# Approximate values from a learned model for materials that may not exist (not calculations)

1. amorphous Si–Ga–O (19.2 at.% Si, 17 at.% Ga and 63.8 at.% O): ML-r2SCAN+rVV10 (remark: a learned potential made the glass) gravimetric density 3.27 g/cm3
2. amorphous In66Zn13Sn12Al9 oxide: ML-r2SCAN+rVV10 (remark: a learned potential made the glass) gravimetric density 6.47 g/cm3
3. amorphous AgGeTeS (atomic ratio Ag:Ge:Te:S = 29:34:13:24): ML-r2SCAN+rVV10 (remark: a learned potential made the glass) gravimetric density 5.85 g/cm3
4. amorphous TiFeCoB (atomic ratio Ti:Fe:Co:B = 44:40:8:8): ML-r²SCAN (remark: a learned potential made the glass) gravimetric density 6.07 g/cm3
5. amorphous Zr28La27Hf26Y19 oxide: ML-r2SCAN+rVV10 (remark: a learned potential made the glass) gravimetric density 6.64 g/cm3
6. amorphous Si72Al17B7P4 oxide: ML-r2SCAN+rVV10 (remark: a learned potential made the glass) gravimetric density 2.25 g/cm3
7. amorphous Sr–Ta–O–N (44.6 at.% Sr, 6.1 at.% Ta, 28.6 at.% O and 20.7 at.% N): ML-r2SCAN+rVV10 (remark: a learned potential made the glass) gravimetric density 4.78 g/cm3
8. amorphous AsSeS (atomic ratio As:Se:S = 21:37:42): ML-r2SCAN+rVV10 (remark: a learned potential made the glass) gravimetric density 3.41 g/cm3
9. amorphous As48Ge16Te26Se10: ML-r2SCAN+rVV10 (remark: a learned potential made the glass) gravimetric density 5.02 g/cm3
10. amorphous Al–Pb–O (35.1 at.% Al, 6.2 at.% Pb and 58.8 at.% O): ML-r2SCAN+rVV10 (remark: a learned potential made the glass) gravimetric density 4.20 g/cm3
11. amorphous B–Si–Al–O (13.9 at.% B, 12.7 at.% Si, 10.9 at.% Al and 62.5 at.% O): ML-r2SCAN+rVV10 (remark: a learned potential made the glass) gravimetric density 2.23 g/cm3
12. amorphous AgSe (atomic ratio Ag:Se = 31:69): ML-r2SCAN+rVV10 (remark: a learned potential made the glass) gravimetric density 6.05 g/cm3
13. amorphous NiSbTe (atomic ratio Ni:Sb:Te = 37:23:40): ML-r2SCAN+rVV10 (remark: a learned potential made the glass) gravimetric density 6.52 g/cm3
14. amorphous Al–B–Si–O (28.5 at.% Al, 9.1 at.% B, 2 at.% Si and 60.4 at.% O): ML-r2SCAN+rVV10 (remark: a learned potential made the glass) gravimetric density 2.87 g/cm3
15. amorphous Sn46Mg26Al22Ga6 oxide: ML-r2SCAN+rVV10 (remark: a learned potential made the glass) gravimetric density 5.19 g/cm3
16. amorphous Si–La–Al–O–N (26.8 at.% Si, 8.1 at.% La, 3.4 at.% Al, 43.2 at.% O and 18.5 at.% N): ML-r2SCAN+rVV10 (remark: a learned potential made the glass) gravimetric density 3.67 g/cm3
17. amorphous Si–Al–Mg–Sr–O–N (17.4 at.% Si, 9.5 at.% Al, 9.5 at.% Mg, 5 at.% Sr, 48.6 at.% O and 10 at.% N): ML-r2SCAN+rVV10 (remark: a learned potential made the glass) gravimetric density 3.07 g/cm3
18. amorphous Cu58Al25Nb17 oxide: ML-r2SCAN+rVV10 (remark: a learned potential made the glass) gravimetric density 4.80 g/cm3
19. amorphous Bi–Ta–Sr–Al–O (15.8 at.% Bi, 13.7 at.% Ta, 3.2 at.% Sr, 2.5 at.% Al and 64.9 at.% O): ML-r2SCAN+rVV10 (remark: a learned potential made the glass) gravimetric density 7.80 g/cm3
20. amorphous FeCuLaW (atomic ratio Fe:Cu:La:W = 61:22:11:6): ML-r²SCAN (remark: a learned potential made the glass) gravimetric density 8.23 g/cm3
21. amorphous WMoN (atomic ratio W:Mo:N = 55:30:15): ML-r²SCAN (remark: a learned potential made the glass) gravimetric density 14.92 g/cm3
22. amorphous Si56Mo44 oxynitride with 50% N: ML-r2SCAN+rVV10 (remark: a learned potential made the glass) gravimetric density 4.18 g/cm3
23. amorphous SiAsSe (atomic ratio Si:As:Se = 18:25:57): ML-r2SCAN+rVV10 (remark: a learned potential made the glass) gravimetric density 3.77 g/cm3
24. amorphous NiFeZrAl (atomic ratio Ni:Fe:Zr:Al = 45:28:15:12): ML-r²SCAN (remark: a learned potential made the glass) gravimetric density 7.45 g/cm3
25. amorphous Ge34Si18Te17Se31: ML-r2SCAN+rVV10 (remark: a learned potential made the glass) gravimetric density 4.44 g/cm3
26. amorphous Sc–Zn–O (35.7 at.% Sc, 5.3 at.% Zn and 58.9 at.% O): ML-r2SCAN+rVV10 (remark: a learned potential made the glass) gravimetric density 4.05 g/cm3
27. amorphous Cu56Hf23Si21 oxide: ML-r2SCAN+rVV10 (remark: a learned potential made the glass) gravimetric density 5.99 g/cm3
28. amorphous In–Ta–Sn–O (20.8 at.% In, 8.8 at.% Ta, 5.7 at.% Sn and 64.7 at.% O): ML-r2SCAN+rVV10 (remark: a learned potential made the glass) gravimetric density 7.25 g/cm3
29. amorphous BTeS (atomic ratio B:Te:S = 40:53:7): ML-r2SCAN+rVV10 (remark: a learned potential made the glass) gravimetric density 4.68 g/cm3
30. amorphous Ge17In5Se40Te38: ML-r2SCAN+rVV10 (remark: a learned potential made the glass) gravimetric density 4.97 g/cm3
31. amorphous Ta–Zr–O (19 at.% Ta, 11.2 at.% Zr and 69.8 at.% O): ML-r2SCAN+rVV10 (remark: a learned potential made the glass) gravimetric density 7.00 g/cm3
32. amorphous Bi–Al–Si–O (26.1 at.% Bi, 7.8 at.% Al, 5.1 at.% Si and 61 at.% O): ML-r2SCAN+rVV10 (remark: a learned potential made the glass) gravimetric density 7.10 g/cm3